Estimated by a model fitted to DFT

According to estimated r2SCAN+rVV10, TaIr3(100) grown on Cu2HgSiTe4(001) (remark: this method failed a lab check: work of separation) has a work of separation of 2.95 J/m².
At the estimated r2SCAN+rVV10 level, ErMg(111) grown on Nb(111) shows a work of separation of 3.08 J/m².
At the estimated r2SCAN+rVV10 level, Cc Cu2GeS3(010) on Fm-3m Rb2SnCl6(110) shows a work of separation of 0.33 J/m².
At the estimated r2SCAN+rVV10 level, SiO2(001) [I-42d] grown on Y2Ti2O7(100) shows a work of separation of 2.05 J/m².